| Crystal | Space group | Case | Functional | Remark | Result |
|---|---|---|---|---|---|
| In0.25Al0.75As0.125P0.875–Ga0.5Al0.5As heterointerface on InP(110) | - | - | ML-HSE06 + spin-orbit coupling | this method failed a lab check | electron barrier from the first layer into the second 0.0 eV |
| Ga2TeS2 | I41md | N substitutional on S | ML-r2SCAN+rVV10 with HSE06 band edges | further charges may be stable | transition level above valence band (0/-1) 0.8 eV |